Rough figures, taken from calculations and perturbed at random

| Formula | Space group | Case | Method | Remark | Result |
|---|---|---|---|---|---|
| C-type yttrium oxide | - | Ca–Hf complex (Ca_Y–Hf_Y) | approximate HSE06 hybrid DFT | - | binding energy of the complex for Ca_Y× + Hf_Y• → (Ca_Y–Hf_Y)• (positive = bound) -0.27 eV |
| HfZrO4 | Pc | La on Zr's site next to Y on Hf's site, an ordered alloy | approximate HSE06 hybrid DFT | - | binding energy of the complex for n-type limit, EF = Ec (positive = bound) 0.19 eV |
| baddeleyite-type hafnium oxide | - | Ba–In complex (Ba_Hf–In_Hf) | approximate HSE06 hybrid DFT | - | binding energy of the complex for Ba_Hf′′ + In_Hf′ → (Ba_Hf–In_Hf)′′′ (positive = bound) -0.16 eV |
| zinc-blende GeSi | F4̄3m, No. 216 | P–H complex (P_Si–Hᵢ), alloy with ordered site occupancy | approximate HSE06 hybrid DFT | P_Si(+1) can rearrange into a lower defect | binding energy of the complex for P_Si• + Hᵢ′ → (P_Si–Hᵢ)× (positive = bound) 0.54 eV |
| wurtzite ZnO | P63mc | Ga on Zn's site next to a vacancy of O | approximate HSE06 hybrid DFT | - | binding energy of the complex for Ga_Zn• + V_O•• → (Ga_Zn–V_O)••• (positive = bound) -1.23 eV |
| alpha-quartz silica | P3₂21, No. 154 | S–Cu complex (S_O–Cuᵢ) | approximate HSE06 hybrid DFT | S_O–Cu_i(+2) is lower with its parts further apart | binding energy of the complex for S_O• + Cuᵢ• → (S_O–Cuᵢ)•• (positive = bound) 0.01 eV |
| α-alumina | - | Ca–Zr complex (Ca_Al–Zr_Al) | approximate HSE06 hybrid DFT | - | binding energy of the complex for Ca_Al′ + Zr_Al× → (Ca_Al–Zr_Al)′ (positive = bound) 0.86 eV |
| GaN (gallium nitride) | - | Cd–Fe complex (Cd_Ga–Fe_Ga) | approximate HSE06 hybrid DFT | - | binding energy of the complex for n-type limit, EF = Ec (positive = bound) -0.6 eV |
| h-boron nitride | - | C–C complex (C_B–C_B) | approximate HSE06 hybrid DFT | - | binding energy of the complex for n-type limit, EF = Ec (positive = bound) -0.28 eV |
| AlN (aluminum nitride) | - | Si–Si complex (Si_Al–Si_Al) | approximate HSE06 hybrid DFT | - | binding energy of the complex for neutral pair from neutral constituents (positive = bound) 1.63 eV |
| rutile germanium dioxide | - | N–H complex (N_O–Hᵢ) | approximate HSE06 hybrid DFT | N_O–H_i(+4) may not be converged | binding energy of the complex for N_O••• + Hᵢ• → (N_O–Hᵢ)•••• (positive = bound) -0.55 eV |
| monoclinic InGaZnO₄ (IGZO) | P2/m, No. 10 | Li–Zn complex (Li_Zn–Zn_Ga), alloy with ordered site occupancy | approximate HSE06 hybrid DFT | - | binding energy of the complex for Li_Zn′ + Zn_Ga′ → (Li_Zn–Zn_Ga)′′ (positive = bound) 0.04 eV |
| 4H-silicon carbide | - | P–H complex (P_Si–Hᵢ) | approximate HSE06 hybrid DFT | - | binding energy of the complex for n-type limit, EF = Ec (positive = bound) 0.53 eV |
| anatase titanium dioxide | I4₁/amd, No. 141 | Al–N complex (Al_Ti–N_O) | approximate HSE06 hybrid DFT | the host may rearrange around Al_Ti–N_O(0) | binding energy of the complex for neutral pair from neutral constituents (positive = bound) 0.84 eV |
| α-SnO | P4/nmm | K on Sn's site next to K on Sn's site | approximate HSE06 hybrid DFT | - | binding energy of the complex for p-type limit, EF = Ev (positive = bound) -0.01 eV |
| β-gallium oxide | C2/m, No. 12 | N–H complex (N_O–Hᵢ) | approximate HSE06 hybrid DFT | - | binding energy of the complex for N_O• + Hᵢ• → (N_O–Hᵢ)•• (positive = bound) -0.38 eV |
| hexagonal lanthanum oxide | - | Al–O complex (Al_La–Oᵢ) | approximate HSE06 hybrid DFT | - | binding energy of the complex for neutral pair from neutral constituents (positive = bound) -0.28 eV |
| Si (silicon) | - | Bi–H complex (Bi_Si–Hᵢ) | approximate HSE06 hybrid DFT | - | binding energy of the complex for neutral pair from neutral constituents (positive = bound) 1.64 eV |
| bixbyite In2O3 | Ia-3 | F on O's site next to a vacancy of O | approximate HSE06 hybrid DFT | - | binding energy of the complex for Fermi level at the host's own trapped hole's level (positive = bound) -0.71 eV |
| rhombohedral LaAlO3 | R-3c | N on O's site next to Sr on La's site | approximate HSE06 hybrid DFT | - | binding energy of the complex for N_O× + Sr_La′ → (N_O–Sr_La)′ (positive = bound) 0.21 eV |
| Ge (germanium) | - | Si–H complex (Si_Ge–Hᵢ) | approximate HSE06 hybrid DFT | - | binding energy of the complex for Si_Ge× + Hᵢ• → (Si_Ge–Hᵢ)• (positive = bound) 0.39 eV |
| molybdenite (molybdenum disulfide) | P6₃/mmc, No. 194 | O–Ti complex (O_S–Ti_Mo) | approximate HSE06 hybrid DFT | - | binding energy of the complex for O_S× + Ti_Mo′′ → (O_S–Ti_Mo)′′ (positive = bound) 0.56 eV |
| GaAs (gallium arsenide) | - | Be–Ga complex (Be_Ga–Ga_As) | approximate HSE06 hybrid DFT | - | binding energy of the complex for Be_Ga′ + Ga_As× → (Be_Ga–Ga_As)′ (positive = bound) 0.47 eV |
| monoclinic zirconia | P2₁/c, No. 14 | Al–C complex (Al_Zr–C_O) | approximate HSE06 hybrid DFT | - | binding energy of the complex for Al_Zr′ + C_O′′ → (Al_Zr–C_O)′′′ (positive = bound) -0.4 eV |